According to ML-r²SCAN+rVV10, Cu2ZnGaTe4 (space group I-42m) has a Young's modulus of 52 GPa.
According to ML-r²SCAN+U, monoclinic La2NiCoO6 (space group P21/c) has a Young's modulus of 193 GPa.